ML estimates for possibly hypothetical materials (not calculations)

(010)-oriented C₁₆H₁₆NO₂Ru surface (#2), from the bulk band edges by ML-hybrid DFT (HSE06) -> ionization potential (IP) 5.4 eV
PbClF₃ (#1) by ML-r²SCAN+rVV10 -> estimated band-gap energy 1.9 eV
SiC (P63mc), Se on C's site by ML-hybrid DFT (HSE06) (remark: further charges may be stable) -> ε(+1/0) − Ev 2.7 eV
Sr₀.₅Ca₀.₅TiO₃/Ba₀.₅Pb₀.₅SnO₃ heterojunction (substrate: CaHfO₃(001)) by an ML model of a dielectric-dependent hybrid + SOC (remark: this method failed a lab check) -> valence-band offset (Sr₀.₅Ca₀.₅TiO₃ minus Ba₀.₅Pb₀.₅SnO₃) 0.2 eV
amorphous La43Hf42Nb15 oxide by ML-r²SCAN with HSE06's shift (remark: a learned potential made the glass; this method failed a lab check) -> estimated Tauc gap energy ET 4.7 eV
MgHg₂Se₃ (magnesium mercury selenide) (#9) by ML-DD-r²SCANH with spin-orbit coupling -> estimated band-gap energy 1.1 eV
P63/m Si3N4(0001) on P42/mnm SnO2(100) by ML-r²SCAN+rVV10 with HSE06 band edges -> valence-band offset (Si₃N₄ minus SnO₂) 2.3 eV
LiTaTe₃O₁₂ (#1) by ML-DFT (r2SCAN) -> effective mass of holes 4 m0
Fm-3m Ag(111) on R-3c InBO3(10-11) by ML-r²SCAN+rVV10 with HSE06 band edges (remark: this method failed a lab check) -> n-type Schottky barrier 1.5 eV
CaZn6Si2 (P4/mmm), (110) surface by ML-DFT (r2SCAN) -> electron work function 4.0 eV
La₂Sn₅/GaN (0001̄) Schottky junction by ML-DFT (r2SCAN) -> γ_int 1.0 J/m^2
CdSe/In0.625Ga0.375As0.75Sb0.25 on InAs(001) by ML-HSE06 + SOC (remark: this method failed a lab check) -> conduction-band offset (In₀.₆₂₅Ga₀.₃₇₅As₀.₇₅Sb₀.₂₅ minus CdSe) -0.1 eV
Ga₄GeSb₂Te (#121), C atom occupying a Sb lattice site by ML-r²SCAN+rVV10 with HSE06 band edges (remark: further charges may be stable) -> ε(0/-1) − Ev 0.0 eV
AlSb/In₀.₃₁₂₅Al₀.₅₆₂₅Ga₀.₁₂₅Sb heterojunction (substrate: InAs(001)) by ML-HSE06 + SOC (remark: this method failed a lab check) -> conduction-band offset (In₀.₃₁₂₅Al₀.₅₆₂₅Ga₀.₁₂₅Sb minus AlSb) 0.0 eV
Li3Mg3SbSeS6 (C2/m) by ML-DFT (r2SCAN) -> electron band mass 0.5 m0
Ti₃MoC (titanium molybdenum carbide) (#63), (010)-oriented surface by ML-r²SCAN+rVV10 -> electron work function 3.8 eV
(001)-oriented K₂InV₂PaSe₈ surface (#12) by an ML model of the study of adsorption in HSE06 (starting from r²SCAN+rVV10's structures) -> CO adsorption energy (HSE06) -0.2 eV
InP/Hg₀.₃₁₂₅Mg₀.₆₈₇₅S₀.₈₇₅Te₀.₁₂₅ heterojunction (substrate: AlAs(001)) by ML-HSE06 + SOC (remark: this method failed a lab check) -> valence-band offset (InP minus Hg₀.₃₁₂₅Mg₀.₆₈₇₅S₀.₈₇₅Te₀.₁₂₅) 0.7 eV
glassy Al–Ta–Si–O (20.6 at.% Al, 7.8 at.% Ta, 7.1 at.% Si and 64.5 at.% O) by ML-DFT (r2SCAN) (remark: a learned potential made the glass) -> dielectric constant κ (static) 9
mu-Nb₇Co₆ by ML-DFT (r2SCAN) -> K0 196 GPa
O in Ti at 500 K by ML-DFT (r2SCAN) -> grain-boundary segregation free energy ΔG_seg -0.1 eV
amorphous As54In13Se33 by ML-r²SCAN+rVV10 (remark: a learned potential made the glass) -> ΔEf -0.1 eV/atom
Ba₂GeO₄ (#62), O interstitial, in the growth that favours it most by ML-r²SCAN with HSE06 band edges (remark: further charges may be stable) -> formation energy for EF in the middle of the band gap 1.7 eV
Cu₂PtAs (copper platinum arsenide) (#71) by ML-DFT (r2SCAN) -> free-carrier plasma frequency 5.8 eV